## Ag2SbS3 (space group Imm2, orthorhombic)
ML-r2SCAN+rVV10 results
B0: 53 GPa